rhodium in platinum at 500 K was studied in ML-DFT-r2SCAN, where its free energy of grain boundary segregation equals 0.1 eV. Within ML-DFT-r2SCAN, fluorine in iridium at 450 K is found to have a free energy of grain boundary segregation of -1.6 eV. Within ML-DFT-r2SCAN, rhenium in tungsten at 650 K is found to have a free energy of grain boundary segregation of -0.6 eV. Within ML-DFT-r2SCAN, yttrium in tantalum at 900 K is found to have a free energy of grain boundary segregation of -0.9 eV. Within ML-DFT-r2SCAN, phosphorus in copper at 900 K is found to have a free energy of grain boundary segregation of -0.8 eV. Tc in Au at 600 K was studied in ML-DFT-r2SCAN, where its free energy of grain boundary segregation equals -0.1 eV. strontium in iridium at 650 K was studied in ML-DFT-r2SCAN, where its free energy of grain boundary segregation equals -2.3 eV. Within ML-DFT-r2SCAN, gold in titanium at 400 K is found to have a free energy of grain boundary segregation of -0.4 eV. Within ML-DFT-r2SCAN, Rh in Pt at 900 K is found to have a free energy of grain boundary segregation of 0.1 eV. P in Al at 500 K was studied in ML-DFT-r2SCAN, where its free energy of grain boundary segregation equals -0.6 eV. nitrogen in copper at 850 K was studied in ML-DFT-r2SCAN, where its free energy of grain boundary segregation equals -0.6 eV. Within ML-DFT-r2SCAN, gallium in aluminum at 900 K is found to have a free energy of grain boundary segregation of -0.2 eV. O in Pt at 450 K was studied in ML-DFT-r2SCAN, where its free energy of grain boundary segregation equals -0.6 eV. Within ML-DFT-r2SCAN, Tl in Ni at 450 K is found to have a free energy of grain boundary segregation of -1.0 eV. Cr in Rh at 800 K was studied in ML-DFT-r2SCAN, where its free energy of grain boundary segregation equals -0.1 eV. yttrium in cobalt at 450 K was studied in ML-DFT-r2SCAN, where its free energy of grain boundary segregation equals -1.5 eV.